Machine-learning estimates for known or invented materials (not calculations)

When La$_{7}$GeBi$_{2}$N$_{2}$ in I4/mmm is calculated with ML-r²SCAN+rVV10, the enthalpy of formation is -1.18 eV per atom.

When the (041) facet of platinum arsenide (PtAs) in Cmcm is calculated with ML-DFT-r2SCAN, the work function is 4.93 eV.

We ran ML-DFT-r2SCAN on the (01$\bar{1}$2) facet of Hf-Zr-Nb-Mo compound HfZr$_{2}$Nb$_{6}$Mo in R$\bar{3}$m and found that its E$_{surf}$ is 2.12 J/m^2.

We ran ML-DFT-r2SCAN on the (112) facet of titanium platinum silicide (TiPt$_{5}$Si) in P4/mmm and found that its work function is 5.29 eV.

We ran ML-DFT-r2SCAN on the Ga impurity in Pt at T = 550 K and found that its free energy change per solute atom on segregation from the bulk to grain boundaries is -0.11 eV.

We ran ML-r²SCAN+rVV10 on amorphous Te$_{0.47}$S$_{0.46}$Ge$_{0.07}$ (remark: a learned potential made the glass) and found that its ΔE$_{f}$ is 0.06 eV per atom.

When amorphous S$_{0.4}$Te$_{0.32}$Si$_{0.28}$ is calculated with ML-DFT-r2SCAN (remark: a learned potential made the glass), the total dielectric constant (electronic + ionic) is 7.40.

We ran ML-DFT-r2SCAN on the (001) facet of aluminum arsenide (Al$_{5}$As$_{2}$) in P$\bar{4}$m2 and found that its work function is 4.41 eV.

When the (321) facet of Bi-Co compound BiCo in I$\bar{4}$3m is calculated with an ML model of the study of adsorption in HSE06+D4 (starting from r²SCAN's structures), the ΔE$_{ads}$ of O (HSE06-D4) is 0.99 eV.

When C$_{16}$H$_{48}$Ga$_{8}$ in P$\bar{1}$ is calculated with ML-r²SCAN+rVV10, the average electron effective mass is 0.97 m_e.

We ran ML-DFT-r2SCAN on monoclinic Cu₂HgLaSeTe₃ in Cm, no. 8 and found that its estimated energy gap is 0.00 eV.

We ran ML-DD-RSH-CAM on substitutional lanthanum on the radium site in FeRaIO$_{6}$ in P312 (remark: further charges may be stable) and found that its (+/0) level relative to the valence band maximum is 4.13 eV.

When P2/c InNbO4(010) on I-42d CuAlSe2(110), fit 4 is calculated with ML-r²SCAN+rVV10 (remark: this method failed a lab check), the work of interfacial separation is 1.10 J/m^2.

When monoclinic arsenic telluride (001) grown on cubic strontium titanate (100) is calculated with ML-r²SCAN+rVV10 with HSE06 band edges, the VBM of As$_{2}$Te$_{3}$ relative to SrTiO$_{3}$ is 2.18 eV.

We ran ML-DFT-r2SCAN on the erbium/zinc oxide (0001) contact and found that its specific interface energy γ$_{i}$ is -7.10 J/m^2.

We ran ML-r²SCAN+rVV10 on amorphous Zr$_{0.73}$Ga$_{0.17}$Ta$_{0.1}$O$_{1.96}$ (remark: a learned potential made the glass) and found that its modulus of elasticity is 132 GPa.

We ran ML-DFT-HSE06 on amorphous S$_{0.44}$Ge$_{0.41}$Ga$_{0.1}$As$_{0.05}$ (remark: a learned potential made the glass) and found that its estimated band gap excluding tail states is 1.95 eV.

We ran ML-r²SCAN+rVV10 on cesium neptunium bromide (CsNpBr$_{6}$) in C2/m and found that its effective mass of holes is 4.4 m_e.

We ran ML-DFT-r2SCAN on CaAl$_{2}$(PO$_{4}$)$_{2}$(OH)$_{2}$·8H$_{2}$O in P$\bar{1}$ and found that its bulk elastic modulus is 57 GPa.

We ran ML-DFT-r2SCAN on holmium mercury oxide (Ho$_{2}$HgO$_{4}$) in C2/m and found that its effective mass of holes is 2.94 m_e.

We ran ML-DFT-HSE06 on BiOF$_{3}$ in P4$_{1}$ and found that its electronic dielectric constant is 2.79.

We ran ML-HSE06 + SOC on the InGaAs (In content 93.75%)/In$_{0.75}$Ga$_{0.25}$As$_{0.375}$P$_{0.625}$ interface, (001) orientation, at the in-plane lattice constant of InAs$_{0.25}$P$_{0.75}$ (remark: this method failed a lab check) and found that its VBM of In$_{0.9375}$Ga$_{0.0625}$As relative to In$_{0.75}$Ga$_{0.25}$As$_{0.375}$P$_{0.625}$ is 0.28 eV.

We ran ML-r²SCAN+rVV10 on barium nickel hafnium oxide (Ba$_{6}$NiHf$_{5}$O$_{18}$) in C2/m and found that its average electron effective mass is 2.62 m_e.

We ran ML-r²SCAN+rVV10 on Pm-3m TmMg(100) on P63mc CdSe(11-20) (remark: this method failed a lab check) and found that its work of interfacial separation is 2.22 J/m^2.